Values estimated by a neural network (not first-principles results)

Within ML-r2SCAN+rVV10, I1 In1 O1 (Pmmn, no. 59) is found to have a F_vib including zero-point energy at 100 K of 33.5 meV per atom.

B3 Cs1 Mg4 N6 (C2/m, no. 12) was studied in ML-r²SCAN, where its F_vib including zero-point energy at 100 K equals 90.9 meV per atom.

Ba6 Ga4 Pb2 Sr3 (Cc, no. 9) was studied in ML-r2SCAN+rVV10, where its F_vib including zero-point energy at 100 K equals 2.7 meV per atom.

Co1 Nd1 O6 Se1 (P312, no. 149) was studied in ML-r2SCAN+U, where its F_vib including zero-point energy at 100 K equals 76.7 meV per atom.

Al1 O4 Ta1 (C2/m, no. 12) was studied in ML-r²SCAN, where its F_vib including zero-point energy at 100 K equals 79.8 meV per atom.

Nb1 Ni1 S4 (P2/m, no. 10) was studied in ML-r2SCAN+rVV10, where its F_vib including zero-point energy at 100 K equals 42.6 meV per atom.

Ca1 Ni1 O7 P2 (P-1, no. 2) was studied in ML-r2SCAN+U, where its F_vib including zero-point energy at 100 K equals 89.9 meV per atom.

Within ML-r²SCAN, F6 K1 Na1 Sr2 (Cm, no. 8) is found to have a F_vib including zero-point energy at 100 K of 33.6 meV per atom.